Estimates for ideal, clean interfaces

crystal	theory	remark	work of separation [J/m^2]
cubic TaC(100) on top of α-Ga(001)	ML-predicted r²SCAN+rVV10	-	1.4
hexagonal Nb<sub>4</sub>AlC<sub>3</sub>(0001) on top of hexagonal ZnO(10-10)	ML-predicted r²SCAN+rVV10	this method failed a lab check: work of separation	3
Ce(001) on Si-ended Ti3SiC2(0001) (312 MAX structure)	ML-predicted r²SCAN+rVV10	this method has passed no lab check, and failed one on pairs that react	3.4
Cmce CoGe2(111) on C2/m Zn2V2O7(110)	ML-predicted r²SCAN+rVV10	this method failed a lab check: work of separation	0.8